Machine-learning estimates for real and hypothetical materials (not calculations)

According to ML-r²SCAN, IrNi5 (space group C2/m) has a maximum Drude plasma frequency of 5.63 eV. At the ML-r²SCAN level, GdTl (space group P4/mmm) shows a maximum Drude plasma frequency of 4.38 eV. According to ML-r²SCAN, Nb15Zn8Sb4Ru3 (space group R-3) has a maximum Drude plasma frequency of 2.06 eV. At the ML-r²SCAN level, Ir2Ga6ScY6 (space group Cmm2) shows a maximum Drude plasma frequency of 3.43 eV. According to ML-r²SCAN, CaScZnGaAu3 (space group R-3m) has a maximum Drude plasma frequency of 5.20 eV. According to ML-r²SCAN, Co8ZnLa3P8 (space group P4/mmm) has a maximum Drude plasma frequency of 3.93 eV. According to ML-r²SCAN, AgNbLa2 (space group P-1) has a maximum Drude plasma frequency of 3.22 eV. At the ML-r²SCAN level, NiGaZn2 (space group P4/mmm) shows a maximum Drude plasma frequency of 7.61 eV. At the ML-r²SCAN level, Co7Ir3Sc (space group R-3c) shows a maximum Drude plasma frequency of 3.55 eV. At the ML-r²SCAN level, Sr2RhZn4Ga3 (space group P-4m2) shows a maximum Drude plasma frequency of 5.26 eV. At the ML-r²SCAN level, Ti4NbN4 (space group I4/m) shows a maximum Drude plasma frequency of 4.12 eV. According to ML-r²SCAN, Pt6Ni6Ca (space group Immm) has a maximum Drude plasma frequency of 4.26 eV. At the ML-r²SCAN level, OPt5As (space group P4/mmm) shows a maximum Drude plasma frequency of 4.33 eV. At the ML-r²SCAN level, GaCu2La8 (space group Cm) shows a maximum Drude plasma frequency of 2.18 eV. According to ML-r²SCAN, Cu16Sr3B4As6 (space group Immm) has a maximum Drude plasma frequency of 4.04 eV. At the ML-r²SCAN level, Sc8C4Rh (space group R-3m) shows a maximum Drude plasma frequency of 2.10 eV. At the ML-r²SCAN level, Ca4Ge3Sn (space group Pmm2) shows a maximum Drude plasma frequency of 3.38 eV. According to ML-r²SCAN, Ag6Y5Rb (space group Cmmm) has a maximum Drude plasma frequency of 4.21 eV. According to ML-r²SCAN+U, SnSrCoO6 (space group P42nm) has a maximum Drude plasma frequency of 0.83 eV. According to ML-r²SCAN, Pt5Mg2Sc (space group I4/mmm) has a maximum Drude plasma frequency of 4.58 eV. According to ML-r²SCAN, ZnMg3La (space group P21/m) has a maximum Drude plasma frequency of 3.60 eV. According to ML-r²SCAN+rVV10, CdMnS4 (space group P2/m) has a maximum Drude plasma frequency of 0.94 eV. According to ML-r²SCAN, FeCo2Pt2 (space group P2/m) has a maximum Drude plasma frequency of 6.44 eV. At the ML-r²SCAN level, Nb2AgO5 (space group Cmcm) shows a maximum Drude plasma frequency of 2.77 eV. According to ML-r²SCAN, Au2Ca3Sc4 (space group P-3m1) has a maximum Drude plasma frequency of 2.19 eV. At the ML-r²SCAN level, W3V4Nb2 (space group P-3m1) shows a maximum Drude plasma frequency of 6.47 eV. According to ML-r²SCAN, CuFe2Zr2 (space group Immm) has a maximum Drude plasma frequency of 3.23 eV. At the ML-r²SCAN level, D019 CdMg3 shows a maximum Drude plasma frequency of 6.21 eV. According to ML-r²SCAN, Pd3Hf2Si4 (space group Cmce) has a maximum Drude plasma frequency of 3.51 eV. At the ML-r²SCAN level, Sc3Ni2Au (space group P4/mmm) shows a maximum Drude plasma frequency of 6.07 eV. At the ML-r²SCAN level, TiCoCaP (space group P4/nmm) shows a maximum Drude plasma frequency of 3.49 eV. At the ML-r²SCAN level, SnAg2Y2Si (space group P31m) shows a maximum Drude plasma frequency of 1.70 eV.